chalcopyrite AgGaTe2(110) on a trigonal BaMg2Bi2(10-11) substrate, coincidence cell 2; ML-r2SCAN+rVV10 (remark: this method failed a lab check); work of separation 0.45 J/m²
In6WO12 [No. 148]; ML-r²SCAN; mean linear thermal expansion at 300 K 7.6 ppm/K
Sc(0001)/single-layer Sb2Te3 junction; ML-r2SCAN+rVV10 with HSE06 band edges (remark: this method failed a lab check); electron barrier -0.18 eV
amorphous Si60Al20Sc20 oxynitride with 25% N; ML-HSE (remark: a learned potential made the glass); estimated gap with tail states 4.40 eV
a-Ti–Pb–O (27.5 at.% Ti, 8.7 at.% Pb and 63.8 at.% O); ML-r2SCAN+rVV10 (remark: a learned potential made the glass); density 5.30 g/cm³
TiCr2GaC2 [No. 194], Cr–Ti antisite pair, charge: 0; ML-r²SCAN; energy to exchange two nearby atoms 1.24 eV
CaSnHgPtCl2 [No. 186]; ML-r²SCAN; estimated band gap 0.24 eV
Hg4TePtSe3 [No. 44]; ML-GGA-PBEsol; shear modulus 13.1 GPa
NaPF6 [No. 148], (11-20) surface; ML-r²SCAN; ionization energy 9.91 eV
MgY/CdZnTe2(001) Schottky contact; ML-r²SCAN; interface energy -1.29 J/m²
Mg(0001)/O-terminated PdCoO2(0001) interface; ML-r2SCAN+rVV10 (remark: this method failed a lab check); work of separation 4.16 J/m²
PbTa7O19 [No. 5]; ML-HSE; estimated band gap 1.94 eV
Au3Zn [No. 221], neutral zinc-site vacancy (VZn), μ_Zn at the Zn-rich limit; ML-r²SCAN; formation energy 0.64 eV
La3IrSn [No. 62], (102) surface; ML-r²SCAN; surface energy 0.81 J/m2
NiMo2 [No. 15], (20-1) surface; ML-r²SCAN; surface energy 2.88 J/m2
Rb3Cu2F6 [No. 139]; ML-r²SCAN; bulk modulus 46.8 GPa
interface of In0.75Ga0.25As with In0.25Ga0.75As0.3125Sb0.6875 on a (001) ZnTe substrate; ML-HSE06 + SOC (remark: this method failed a lab check); hole barrier from the first layer into the second -0.44 eV
interface of La0.5Y0.5Al0.75Sc0.25O3 with SrTiO3 on a (001) LSAT substrate; an ML model of a dielectric-dependent hybrid + SOC (remark: this method failed a lab check); hole barrier from the first layer into the second -0.36 eV
Sm2CrMoO8F2 [No. 2]; ML-r²SCAN; mean electron effective mass 7.4 m_e
Ag(001) on Si-ended La2SiO5(010) (X1 oxyorthosilicate structure); ML-r2SCAN+rVV10 with HSE06 band edges; electron barrier 2.30 eV
largely disordered AuRu on amorphous HfO2; ML-r²SCAN (remark: a learned potential made the glass; this method failed a lab check); effective work function 4.87 eV
interface of Al0.9375Ga0.0625Sb with Hg0.3125Zn0.6875S on a (110) InAs substrate; ML-HSE06 + SOC (remark: this method failed a lab check); electron barrier from the first layer into the second -1.33 eV
Pd(110)/single-layer MoTe2 junction; ML-r2SCAN+rVV10 with HSE06 band edges (remark: this method failed a lab check); electron barrier 0.85 eV
ZnGa2SiAs4 [No. 121], (001) surface, from the bulk band edges; ML-HSE; ionization energy 5.07 eV